{"compound": "NbAgPd4", "space_group": "P63cm", "method": "ML-DFT-r2SCAN", "ε″ (interband, 1 eV)": 43.0}
{"compound": "Ti6Zn11Pd3Ru8Au12", "space_group": "Cm", "method": "ML-DFT-r2SCAN", "ε″ (interband, 1 eV)": 40.3}
{"compound": "Sb4CuB3", "space_group": "Pmmm", "method": "ML-DFT-r2SCAN", "ε″ (interband, 1 eV)": 25.6}
{"compound": "ZrNbWC2", "space_group": "R3m", "method": "ML-DFT-r2SCAN", "ε″ (interband, 1 eV)": 29.5}
{"compound": "YSnSi", "space_group": "Pnma", "method": "ML-DFT-r2SCAN", "ε″ (interband, 1 eV)": 35.5}
{"compound": "Sr3Ni4Sn4", "space_group": "I-43m", "method": "ML-DFT-r2SCAN", "ε″ (interband, 1 eV)": 27.2}
{"compound": "Sc8RuGa2", "space_group": "C2/m", "method": "ML-DFT-r2SCAN", "ε″ (interband, 1 eV)": 32.8}
{"compound": "MgZrZnAu", "space_group": "F-43m", "method": "ML-DFT-r2SCAN", "ε″ (interband, 1 eV)": 26.1}
{"compound": "Pd2V3TeS6", "space_group": "P-62m", "method": "ML-DFT-r2SCAN", "ε″ (interband, 1 eV)": 17.7}
{"compound": "Mg2Zr2Rh3", "space_group": "P4/m", "method": "ML-DFT-r2SCAN", "ε″ (interband, 1 eV)": 32.5}
{"compound": "Sc4SiTeSe2", "space_group": "P2/m", "method": "ML-r2SCAN+rVV10", "ε″ (interband, 1 eV)": 7.1}
{"compound": "Zr6AlSiAsC4", "space_group": "Cmm2", "method": "ML-DFT-r2SCAN", "ε″ (interband, 1 eV)": 25.5}
{"compound": "Ag2PdGe", "space_group": "F-43m", "method": "ML-DFT-r2SCAN", "ε″ (interband, 1 eV)": 19.3}
{"compound": "ZrScRuIr", "space_group": "Pmmm", "method": "ML-DFT-r2SCAN", "ε″ (interband, 1 eV)": 41.8}
{"compound": "Ca2PtCu3Al4", "space_group": "P-4m2", "method": "ML-DFT-r2SCAN", "ε″ (interband, 1 eV)": 36.3}
{"compound": "La2Cu4Zn5", "space_group": "Fmmm", "method": "ML-DFT-r2SCAN", "ε″ (interband, 1 eV)": 40.4}